Machine-learning estimates, not calculations

formula & functional & remark & work of separation [J/m²] \\
\hline
ZrH$_2$(101) on TiAl$_3$(112) & ML-r²SCAN+rVV10 & - & 2.3 \\
Au(111) on Cu$_2$ZnSiTe$_4$(001) & ML-r²SCAN+rVV10 & this method failed a lab check: work of separation & 1 \\
CoGa$_3$(001) on PbS(100) & ML-r²SCAN+rVV10 & this method failed a lab check: work of separation & 1.3 \\
CaMoO$_4$(001) on ferroelectric orthorhombic ZrO$_2$(100) & ML-r²SCAN+rVV10 & - & 2.2 \\
Sn(100)/MgF$_2$(110) (rutile type) interface & ML-r²SCAN+rVV10 & this method failed a lab check: a work of adhesion's change between two substrates & 0.3 \\
MgIn$_2$S$_4$(100) on BiO$_2$(100) & ML-r²SCAN+rVV10 & - & 1 \\
Fm-3m Fe3Al(100) on Fd-3m Co3O4(100) & ML-r²SCAN+rVV10 & this method failed a lab check: work of separation & 4.2 \\
AlN(11$\bar{2}$0) on ZnSnF$_6$(01$\bar{1}$2) & ML-r²SCAN+rVV10 & - & 2.4 \\
Pd(001) on InTaO4(010) (wolframite structure) & ML-r²SCAN+rVV10 & this method failed a lab check: a work of adhesion's change between two substrates & 1.5 \\
YZn(110) on RbNdS$_2$(0001) & ML-r²SCAN+rVV10 & this method failed a lab check: work of separation & 0.3 \\
TiB$_2$(0001) on ScNi$_2$(111) & ML-r²SCAN+rVV10 & - & 5 \\
Cd(0001)/S-terminated Ti$_2$SC(0001) (211 MAX type) interface & ML-r²SCAN+rVV10 & this method has passed no lab check, and failed one on pairs that react & 1.2 \\
PdCu$_3$(100) on ZnTiO$_3$(0001) & ML-r²SCAN+rVV10 & this method failed a lab check: work of separation & 1.4 \\
P4/nmm NdSF(001) on R-3m Sr3P2O8(0001) & ML-r²SCAN+rVV10 & - & 0.4 \\
I4/mmm Ba2ZrS4(001) on Pnma Sr3GeO(010) & ML-r²SCAN+rVV10 & - & 1 \\
Cr$_5$B$_3$(112) on Ag$_3$PS$_4$(010) & ML-r²SCAN+rVV10 & this method failed a lab check: work of separation & 3 \\